Rough figures, taken from calculations and perturbed at random.

Entry for the GaN/In0.125Ga0.875N heterojunction on a (10−10) GaN substrate: approximate HSE06 + SOC conduction band offset ΔE_c (positive if lower in the first layer) = about -0.3 eV.
The table lists the approximate HSE metastable acceptor ionization energy (0/-) for Y on Hf's site next to Y on Hf's site in HfZrO4 (Pc, an ordered alloy) as about 0.4 eV.
For the interfacial segregation energy relative to bulk Si0.75Ge0.25 of interstitial lithium at the interface of silicon grown on (001)-oriented Si0.75Ge0.25 (1.66×10¹⁴ cm⁻²) (remark: the alloy is an ordered stand-in), approximate HSE yields about 0.00 eV.
Based on approximate r²SCAN, the acceptor ionization energy (0/-) for a hafnium-on-aluminum substitution in wurtzite aluminum nitride (P63mc) is estimated at 5.08 eV.
For the metastable (3-/4-) thermodynamic transition level above the valence band edge for a strontium divacancy in tetragonal STO (remark: sensitive to the host's soft mode; the perfect host can distort, which the reference lacks; v_Sr–v_Sr(-4) may not be converged), the approximate HSE value is 0.48 eV.
Property: ΔSBH for electrons; system: Ga for Si in plane 3 (site 1, with 1 Ge and 3 Si as neighbours) at a contact of amorphous Ti0.50(Si,Ge)0.50 on Si0.5Ge0.5, wide sample 3; approximate r²SCAN (Ansatz, on VASP's structure) value: about 0.10 eV.
The table lists the approximate HSE06 + SOC valence band offset ΔE_v (positive if lower in the second layer) for the Si0.4375Ge0.5625/Si0.4375Ge0.4375Sn0.125 heterojunction on a (001) Ge substrate as -0.09 eV.
For the MoSSe/ZrS2 vdW heterojunction (remark: this method failed a lab check: barrier for holes), the approximate r²SCAN+rVV10 with HSE06 band edges valence band offset ΔE_v (positive if lower in the top layer) is -1.51 eV.
Our approximate r²SCAN estimate of the (3+/2+) thermodynamic transition level above the valence band edge for a pair made of an aluminum-on-hafnium substitution and a nitrogen-on-oxygen substitution in m-hafnia is 0.7 eV.
The table lists the approximate HSE (2+/0) thermodynamic transition level above the valence band edge for interstitial Si in diamond cubic Si (Fd-3m) as about 1.22 eV.
When the AlAs0.0625Sb0.9375/In0.875Ga0.125As0.875P0.125 heterojunction on a (110) InAs substrate is treated with approximate HSE06 + SOC, the valence band offset ΔE_v (positive if lower in the second layer) is 0.3 eV.
Within the approximate r²SCAN+rVV10 with HSE06 band edges approximation, the p-type SBH for Fm-3m Au(111) on Pnma SrCaGe(100) (remark: this method failed a lab check: a barrier's change between two metals on one substrate) takes the value about -0.57 eV.
The approximate HSE value of the migration barrier in all three dimensions for F migration by the interstitial mechanism in Si (Fd-3m, diamond-cubic, charge -1) is 0.68 eV.
Method: approximate HSE06 + SOC; property: conduction band offset ΔE_c (positive if lower in the first layer); structure: Al0.5Ga0.5As0.9375P0.0625/GaAs on GaAs(110); value: about 0.11 eV.
Property: metastable (-/2-) thermodynamic transition level below the conduction band edge; system: a pair made of a calcium-on-zirconium substitution and a gallium-on-zirconium substitution in monoclinic zirconium dioxide (P21/c) (remark: the host may rearrange around Ca_Zr–Ga_Zr(-1)); approximate HSE value: about 2.94 eV.
For reference, the approximate r²SCAN metastable acceptor ionization energy (0/-) for C on N's site next to a vacancy of B in h-BN (P63/mmc) (remark: C_N–v_B(0) can rearrange into a lower defect; C_N–v_B can rearrange into a lower defect) is 2.27 eV.
Entry for a pair made of an aluminum-on-germanium substitution and a missing oxygen atom in argutite (germania): approximate HSE binding energy of the complex (neutral defects, energy cost of separating the pair) = about 2.84 eV.
